Estimates, from a fitted model

# ML-estimated electronic dielectric constant; ML-estimated Debye temperature [K]; ML-estimated formation enthalpy [eV/at.]; ML-estimated thermal conductivity λ [W m⁻¹ K⁻¹]; ML-estimated point of fusion [kelvin]
Gd3Sc2Al7Se12S6: 6.4 260 -1.56 1.12 1400
Al2NiS4: 6.0 346 -1.13 4.49 1500
BeMoO4: 3.21 396 -2.32 4.80 1300
Sn2Sb2W2Se3S6: 12.8 213 -0.46 1.28 1000
EuZn2N2: 8.8 414 -0.67 7.0 1700
erbium aluminate: 3.69 598 -3.77 6.7 2200
Ga₂CuO₄ [I4/mmm]: 4.09 509 -1.84 6.3 1600
V₄SiS₈: 11.3 399 -1.07 2.15 1600
Ti(TeO₃)₂ [P2₁/c]: 4.75 308 -1.83 1.43 1100
Li₆Ti₂O₇: 3.67 714 -2.73 3.39 1500
KV₃Te₂O₁₂: 4.68 326 -1.96 1.47 1000
SbP: 23.7 253 -0.04 9.2 920
Mg₀.₉Ba₀.₁O: 3.20 714 -3.06 6.4 2300
LiYb₃SrN₄: 6.9 349 -1.39 3.69 1800
Sr₂Mg₂Ga₁₂O₂₂: 3.01 423 -2.50 3.94 1900
Na₀.₂₇Cr₀.₉₉Ti₁.₇₃O₄: 6.1 608 -2.85 3.89 1900